ML-r²SCAN gives Al₃GaLi₂O₄N₂ (Pmc2₁) a largest shear d of 5.7 pC/N.
ML-r²SCAN+U and HSE06 gives Ti2MoSiO6 (P1) a largest shear d of 10.1 pC/N.
ML-r²SCAN gives Nowotny–Juza lithium zinc phosphide a largest shear d of 11.5 pC/N.
ML-r²SCAN gives Ti₂Sr₃O₇ (Imm2) a largest shear d of 87 pC/N.
ML-r²SCAN+rVV10 and r²SCAN gives GaBiTe (Pm) a largest shear d of 15.9 pC/N.
ML-r²SCAN+rVV10 and r²SCAN predicts that AgV₂LiCs₄Se₈ (P1) has a largest shear d of 16.8 pC/N.
ML-r²SCAN and HSE06 predicts that iron diindium tetraselenide (FeIn₂Se₄) (I4̄2m) has a largest shear d of 7.2 pC/N.
ML-r²SCAN+U+rVV10 and HSE06 gives NaCr2Te2HO2 (P1) a largest shear d of 26.3 pC/N.